Estimates for ideal, clean interfaces

We ran ML-estimated r2SCAN+rVV10 on P4132 Nb3Al2C(110) on Pm-3n V3Sb(110) and found that its work of separation is 5.4 J/m².
When NbN (001) (rock salt structure) covered by Al (001) is calculated with ML-estimated r2SCAN+rVV10 (remark: this method has passed no lab check, and failed one on pairs that react), the work of separation is 1.7 J/m².
When an InSe (0001) [P6_3/mmc]/RbDyS2 (0001) junction is calculated with ML-estimated r2SCAN+rVV10, the work of separation is 0.2 J/m².
When a Nb2C (100)/Ca2Ge (100) junction is calculated with ML-estimated r2SCAN+rVV10 (remark: this method failed a lab check: work of separation), the work of separation is 2.2 J/m².
We ran ML-estimated r2SCAN+rVV10 on a ThIr5 (10-10)/Lu (10-10) junction and found that its work of separation is 5.5 J/m².
We ran ML-estimated r2SCAN+rVV10 on a Ru5Si3 (010)/BiOF (001) junction (remark: this method failed a lab check: work of separation) and found that its work of separation is 0.9 J/m².
We ran ML-estimated r2SCAN+rVV10 on a Ni2Ge (100)/SrH2 (100) junction (remark: this method failed a lab check: work of separation) and found that its work of separation is 1.9 J/m².
When a rhombohedral LaAlO3 (10-14)/ZnGeN2 (010) junction is calculated with ML-estimated r2SCAN+rVV10, the work of separation is 1.7 J/m².
When Re-terminated ReB2 (0001) (rhenium diboride structure) covered by Ti (0001) is calculated with ML-estimated r2SCAN+rVV10 (remark: this method has passed no lab check, and failed one on pairs that react), the work of separation is 5.6 J/m².
When P-4m2 CdZnTe2(112) [zincblende (110)] on I-42d AgAlSe2(101) is calculated with ML-estimated r2SCAN+rVV10, the work of separation is 0.5 J/m².
When a TiO (20-1)/6H SiC (10-10) junction is calculated with ML-estimated r2SCAN+rVV10 (remark: this method failed a lab check: work of separation), the work of separation is 3.1 J/m².
When Pm-3m TiRe(100) on P63/mmc Ru(0001) is calculated with ML-estimated r2SCAN+rVV10, the work of separation is 5.6 J/m².
We ran ML-estimated r2SCAN+rVV10 on a ZrTe5 (010)/GaAs (111)B junction (remark: this method failed a lab check: work of separation) and found that its work of separation is 0.4 J/m².
When a NdZn (110)/Xe (110) junction is calculated with ML-estimated r2SCAN+rVV10 (remark: this method failed a lab check: work of separation), the work of separation is 0.3 J/m².
We ran ML-estimated r2SCAN+rVV10 on a CoGe (100)/MgAl2Se4 (0001) junction (remark: this method failed a lab check: work of separation) and found that its work of separation is 0.3 J/m².
We ran ML-estimated r2SCAN+rVV10 on a W2C (010)/Lu (0001) junction and found that its work of separation is 4.7 J/m².
When P21 HfZrO4(10-2) [ferroelectric hafnia (210)] on Pcca BiGaO3(001) is calculated with ML-estimated r2SCAN+rVV10, the work of separation is 1.6 J/m².
We ran ML-estimated r2SCAN+rVV10 on ZnAl2O4 (001) (spinel structure) covered by Mo (110) (remark: this method failed a lab check: a work of adhesion's change between two substrates) and found that its work of separation is 1.7 J/m².
When a Ni3C (11-23)/Ni2Ge (001) junction is calculated with ML-estimated r2SCAN+rVV10, the work of separation is 3.8 J/m².
When P63mc ZnO(0001)A on Pnma SrZnO2(001) is calculated with ML-estimated r2SCAN+rVV10, the work of separation is 2.2 J/m².
When a VIr3 (110)/InGaN2 (100) [wurtzite (11-20)] junction is calculated with ML-estimated r2SCAN+rVV10 (remark: this method failed a lab check: work of separation), the work of separation is 2.8 J/m².
When GeO2 (101) (rutile structure) covered by Au (001) is calculated with ML-estimated r2SCAN+rVV10 (remark: this method failed a lab check: a work of adhesion's change between two substrates), the work of separation is 0.9 J/m².
When VSi-terminated V3Si (001) (A15 structure) covered by Be (0001) is calculated with ML-estimated r2SCAN+rVV10 (remark: this method has passed no lab check, and failed one on pairs that react), the work of separation is 3.5 J/m².
We ran ML-estimated r2SCAN+rVV10 on Ta2O5 (111) (B-type pentoxide structure) covered by Os (0001) (remark: this method failed a lab check: a work of adhesion's change between two substrates) and found that its work of separation is 1.5 J/m².
We ran ML-estimated r2SCAN+rVV10 on C-terminated W2C (110) (ζ-Fe2N structure) covered by Zn (0001) (remark: this method has passed no lab check, and failed one on pairs that react) and found that its work of separation is 2 J/m².
We ran ML-estimated r2SCAN+rVV10 on Pnma Ir3Si4(100) on C2/m Al2O3(100) (remark: this method failed a lab check: work of separation) and found that its work of separation is 0.5 J/m².
We ran ML-estimated r2SCAN+rVV10 on a ZrH2 (112)/Al (110) junction and found that its work of separation is 2 J/m².
When a CaWO4 (001)/K3OI (100) junction is calculated with ML-estimated r2SCAN+rVV10, the work of separation is 1.2 J/m².
We ran ML-estimated r2SCAN+rVV10 on a ScTe (10-11)/CuAu (001) junction and found that its work of separation is 2.5 J/m².
When a Ho (10-11)/NbP (001) junction is calculated with ML-estimated r2SCAN+rVV10, the work of separation is 3.7 J/m².
We ran ML-estimated r2SCAN+rVV10 on an Y2C (10-14)/Nb3Sn (100) junction and found that its work of separation is 2.7 J/m².
When a ZrRh3 (100)/Ni3P (100) junction is calculated with ML-estimated r2SCAN+rVV10, the work of separation is 4 J/m².